{"formula": "cubic Na₇O₂(PO₄)", "sg": "P2₁3, no. 198", "xc": "ML-r²SCAN", "εs": 7.2}
{"formula": "monoclinic C₃H₅F₅O₂S", "sg": "P2₁/c, no. 14", "xc": "ML-HSE06", "εs": 3.62}
{"formula": "Mg7PtV16O48", "sg": "P-1", "xc": "ML-r²SCAN", "εs": 14.1}
{"formula": "orthorhombic CsGdCdTe₃", "sg": "Cmcm, no. 63", "xc": "ML-r²SCAN+rVV10 and PBEsol", "εs": 12.6}
{"formula": "hexagonal LiAl₂(OH)₆Br", "xc": "ML-r²SCAN and r²SCAN+rVV10", "εs": 6.19}
{"formula": "orthorhombic bismuth selenoiodide", "sg": "Pnma, no. 62", "xc": "ML-r²SCAN and r²SCAN+rVV10", "εs": 33.8}
{"formula": "tetragonal HgAl₂O₄", "sg": "I4̄, no. 82", "xc": "ML-r²SCAN", "εs": 9.9}
{"formula": "orthorhombic CuScF₇", "sg": "Imma, no. 74", "xc": "ML-r²SCAN and HSE06", "εs": 8.4}
{"formula": "orthorhombic PbFe₅O₇F₃", "sg": "Cmc2₁, no. 36", "xc": "ML-r²SCAN", "εs": 21.6}
{"formula": "Li2Se", "sg": "Fm-3m", "xc": "ML-r²SCAN", "εs": 7.4}
{"formula": "monoclinic LiMo₂SbO₈", "sg": "C2/c, no. 15", "xc": "ML-r²SCAN", "εs": 20.3}
{"formula": "monoclinic Ni(C₅H₃O₂N₂)(N₃)", "sg": "P2₁/c, no. 14", "xc": "ML-r²SCAN+D4", "εs": 4.13}